Machine-learning estimates, not calculations

According to ML-predicted r2SCAN+rVV10, the orthorhombic LaRh(010)/tetragonal SrNb₄O₆(001) interface has a W_sep of 2.44 J/m².
At the ML-predicted r2SCAN+rVV10 level, the cubic LaSn₃(110)/trigonal GeO₂(10-11) interface (remark: this method failed a lab check: work of separation) shows a W_sep of 1.73 J/m².
At the ML-predicted r2SCAN+rVV10 level, the tetragonal NbIr(101)/tetragonal HfSiO₄(110) interface (remark: this method failed a lab check: work of separation) shows a W_sep of 1.74 J/m².
At the ML-predicted r2SCAN+rVV10 level, the cubic Pt(111)/orthorhombic SrSi₆N₈(100) interface (remark: this method failed a lab check: work of separation) shows a W_sep of 2.46 J/m².
According to ML-predicted r2SCAN+rVV10, P21/m Ir4Si5(001) on Cmc21 MoP2(010) has a W_sep of 2.3 J/m².
According to ML-predicted r2SCAN+rVV10, the hexagonal ZrNi₃(10-10)/cubic PbSe(100) interface (remark: this method failed a lab check: work of separation) has a W_sep of 2.02 J/m².
At the ML-predicted r2SCAN+rVV10 level, the cubic Ta(100)/cubic Nb₃Au(100) interface shows a W_sep of 4.47 J/m².
According to ML-predicted r2SCAN+rVV10, the cubic TaIr₃(100)/tetragonal ZnGeP₂(100) interface (remark: this method failed a lab check: work of separation) has a W_sep of 3.59 J/m².
According to ML-predicted r2SCAN+rVV10, the orthorhombic BaAg₂(121)/orthorhombic Ni₂Si(001) interface has a W_sep of 2.12 J/m².
At the ML-predicted r2SCAN+rVV10 level, the cubic Ta(100)/hexagonal Nb₂AlC(10-10) interface shows a W_sep of 2.94 J/m².
According to ML-predicted r2SCAN+rVV10, I4/mmm TiAl3(101) on P-3m1 TiTe2(0001) has a W_sep of 1.28 J/m².
According to ML-predicted r2SCAN+rVV10, the orthorhombic ScSi(010)/cubic ThTe(110) interface has a W_sep of 1.95 J/m².
At the ML-predicted r2SCAN+rVV10 level, P63/mcm Sc5Ge3(10-10) on P4/nmm LaOF(100) (remark: this method failed a lab check: work of separation) shows a W_sep of 1.57 J/m².
According to ML-predicted r2SCAN+rVV10, the cubic Cu(111)/orthorhombic SrSn(001) interface has a W_sep of 1.71 J/m².
According to ML-predicted r2SCAN+rVV10, the monoclinic CuAl(11-2)/tetragonal Zr₂Ni(101) interface has a W_sep of 3.5 J/m².
At the ML-predicted r2SCAN+rVV10 level, the hexagonal Nb₂AlC(10-10)/tetragonal ZrH₂(112) interface shows a W_sep of 1.68 J/m².